Estimates, from a fitted model

# ML-estimated bandgap [eV]; ML-estimated Debye θ [K]; ML-estimated linear thermal expansion coefficient [ppm/K]
BiOBr$_{0.2}$I$_{0.8}$ 1.72, 150, 21.8
HgAg$_2$SiS$_4$ 2.20, 210, 6.5
AgGaMgTe3 1.59, 180, 6.4
NaPS2 (P21/c) 2.61, 250, 27.2
As0.9Pd0.1 (Cmce) 0.68, 260, 13.3
Bi$_6$OsO$_{12}$ 1.30, 220, 13.1
Pb$_7$Ir$_4$O$_{19}$ 0.60, 220, 14.0
In$_2$SeSI$_{1.84}$F$_{0.16}$ 2.24, 140, 17.6
BaCdGeS4 3.31, 230, 12.0
Zn$_{0.85}$Mg$_{0.15}$Se 2.85, 270, 7.8
CeGe4P12 (Im-3) 0.80, 390, 9.5
Cs5.19Rb0.81AlSb3 1.02, 110, 33.7
As$_{0.89}$P$_{0.11}$ 0.54, 250, 16.7
YInBiClO$_4$ 2.72, 320, 11.6
Ba0.8Sr0.2O 4.11, 300, 15.9
CsSnCl$_{0.2}$Br$_{2.8}$ 1.85, 140, 28.3